Estimated by a model fitted to DFT

## wurtzite GaN (P63mc), F on N's site next to interstitial K
surrogate HSE06 results
binding energy for E_F pinned at the valence band's top: -0.91 eV

## ferroelectric orthorhombic HfO2, Al_Hf-V_Hf pair
estimated HSE06 results
pair binding energy for a Fermi level at mid-gap: -0.02 eV

## 3C-SiC (F-43m), O on C's site next to Zn on Si's site
ML-predicted HSE06 results
binding energy associated with O_C(+2) + Zn_Si(-1) → O_C–Zn_Si(+1): 2.37 eV

## θ-Al2O3 (C2/m), Cu on Al's site next to In on Al's site
surrogate HSE06 results
binding energy (attraction positive) for Cu_Al(0) + In_Al(0) → Cu_Al–In_Al(0): 0.1 eV

## baddeleyite (ZrO2), 1NN complex of an extra Ni atom between lattice sites with Sc at a site normally held by Zr
ML-HSE06 results
binding energy at E_F = mid-gap: 0.52 eV

## Si-I, substitutional Ga on the Si site next to the Al_Si substitutional defect
estimated HSE06 results
complex binding energy for total charge -2: -0.67 eV